Estimated by a model fitted to DFT

According to ML-r2SCAN+rVV10, Fm-3m Rh(111) on Fd-3m Ti2C(111) has a work of separation per unit area of 6.16 J/m².

According to ML-r2SCAN+rVV10, the Cmcm Y$_{3}$Ge$_{4}$(001)/Pnna GeAsSe(001) interface (remark: this method failed a lab check: work of separation) has a work of separation per unit area of 0.84 J/m².

According to ML-r2SCAN+rVV10, I41/amd Sn(110) on R-3m KNdS2(10-11) (remark: this method failed a lab check: work of separation) has a work of separation per unit area of 0.55 J/m².

At the ML-r2SCAN+rVV10 level, the P6$_{3}$/mmc NbSe$_{2}$(0001)/P6/mmm CoSn(0001) interface shows a work of separation per unit area of 1.58 J/m².